These calculated values have been blurred a little, so none is exact

compound & case & theory & transition level below conduction band (0/-1) [eV] \\
\hline
monoclinic HfO2 & titanium replacing a hafnium atom & approximate HSE06 & 2.31 \\